Estimated by a model fitted to DFT

hexagonal Co (0001)/hexagonal Sr (10-11) stack by ML-r2SCAN+rVV10 => work of interfacial separation 2.23 J m-2
cubic Rh (111)/trigonal Ta<sub>2</sub>C (01-11) stack by ML-r2SCAN+rVV10 => work of interfacial separation 5.03 J m-2